These calculated values have been blurred a little, so none is exact

* 4H-SiC, Al on Si's site next to Al on Si's site: approximate HSE06 binding energy for E_F pinned at the conduction band's bottom -0.5 eV
* HfZrO4 (Pc), N substituting for O next to a W_Hf substitution, an ordered alloy: approximate HSE06 (remark: a level of N_O–W_Hf may be missing) neutral binding energy 2.05 eV
* quartz-type GeO2, Ni_i, q = +2, unpaired electrons: 2: approximate r2SCAN migration energy (along [0 0 1]) 0.07 eV
* ferroelectric orthorhombic HfO2, nearest-neighbor pair of a Ta_Hf substitution and Sc on the Hf site: approximate HSE06 ε(-1/-2) referenced to the valence band edge 5.44 eV
* monoclinic ZrO2, complex of substitutional chlorine on the oxygen sublattice and silicon replacing a zirconium atom: approximate HSE06 (remark: some electrons of Si_Zr(-2) may be the host's own) binding energy (positive if they attract) (Cl_O(+1) + Si_Zr(-2) → Cl_O–Si_Zr(-1)) 1.33 eV
* cubic GaAs, substitutional Cu on the Ga site adjacent to Ga substituting for As: approximate HSE06 (remark: Cu_Ga–Ga_As can rearrange into a lower defect) binding energy (positive if they attract) (Cu_Ga(-1) + Ga_As(0) → Cu_Ga–Ga_As(-1)) 1.15 eV
* silicon, complex of Ge at a site normally held by Si and one As atom in place of a host Si atom at nearest-neighbour separation: approximate HSE06 binding energy evaluated at mid-gap 0.24 eV
* InGaZnO4 (P2/m), substitutional N on the O sublattice next to Si replacing a Ga atom, an ordered alloy: approximate HSE06 association energy for N_O(-1) + Si_Ga(+1) → N_O–Si_Ga(0) 0.03 eV
* α-GaN, P on N's site next to a vacancy of N: approximate HSE06 ε(0/-1) referenced to the valence band edge 3.25 eV
* zinc-blende ZnTe, P_Te + V_Te complex in charge state +1: approximate HSE06 rate-limiting migration barrier (in all three dimensions) 2.81 eV
* zinc-blende AlAs, vacancy of Al next to interstitial H: approximate HSE06 (remark: v_Al–H_i can rearrange into a lower defect; v_Al can rearrange into a lower defect) charge-neutral pair binding energy 2.55 eV